Machine-learning estimates for materials that may not exist

Within ML-r2SCAN, orthorhombic Y2In3Ga3 (No. 47) (remark: probably metallic, and in good metals electrons carry most of the heat) is found to have a minimum lattice thermal conductivity κ_min of 0.600 W/(m·K).